All results below come from a machine-learned surrogate that estimates what the named method would give; none is a calculation or measurement. Some random noise has been added.

The estimated r2SCAN data give the relaxed separation work (lower of the values for leaving the impurity on the film or on the substrate) for Ru(0001) in contact with LiTaO3(10-10) (lithium niobate structure) across an interface containing 7.1 atoms/nm² of S (remark: not checked against measurements) as 0.02 J/m2.
The table lists the estimated r2SCAN relaxed work of separation (impurity left on the energetically preferred surface) for a layer of RuAl(110) on a substrate of W-ended tungsten carbide-type WC(0001) with 1.3e15 Cl atoms per square centimetre sandwiched between them (remark: not checked against measurements) as about 1.16 J/m2.
System: the Cd(0001)/lithium niobate-type LiTaO3(11-20) interface after the addition of H at 1/3 monolayer coverage (remark: not checked against measurements); functional: estimated r2SCAN; work of separation (relaxed, with the impurity staying on whichever surface gives the lower energy): 0.05 J/m2.
In the estimated r2SCAN+rVV10 description of Cu(111) in contact with Al2O3(11-20) (corundum structure) across an interface containing 9.4e14 atoms/cm² of B (remark: this method failed a lab check: a work of adhesion's change between two substrates), the interfacial work of separation is 1.41 J/m2.
If you need the relaxed separation work (lower of the values for leaving the impurity on the film or on the substrate) for the Mo(110)/TaN(11-20) (ε-TaN structure) interface with 1.4e15 Cl atoms per square centimetre (remark: this method has passed no lab check, and failed one on pairs that react), estimated r2SCAN+rVV10 gives 1.5 J/m2.
In the case of the Pt(111)/Al2SiO5(001) (andalusite structure) interface with S at a coverage of 0.29 ML (remark: not checked against measurements), the relaxed interfacial work of separation from estimated r2SCAN is about 0.5 J/m2.
Estimated relaxed film-substrate work of separation for Cr(110) on HfO2(-111) (baddeleyite structure) with 5.7 F atoms per square nanometre trapped beneath the film (remark: this method failed a lab check: a work of adhesion's change between two substrates) (estimated r2SCAN+rVV10): 1.53 J/m2.
Going by estimated r2SCAN, the film-substrate work of separation (including relaxation, with the impurity remaining on the surface where it is more stable) for the NiAl(110)-on-W5Si3-type Mo5Si3(101) interface carrying F at 5.8 atoms per nm² (remark: not checked against measurements) should be 1.0 J/m2.
For the In(101)-on-ZrSi2(001) (C49 structure) interface carrying C at a coverage of 1/4 ML (remark: not checked against measurements), we find the estimated r2SCAN relaxed work of separation to be 1.0 J/m2.
We report the estimated r2SCAN film-substrate work of separation (including relaxation, with the impurity remaining on the surface where it is more stable) for the Co(0001)/Ti-ended tetragonal perovskite-type PbTiO3(100) interface with 6.1e14 Cr atoms per square centimetre (remark: not checked against measurements) as 2.1 J/m².
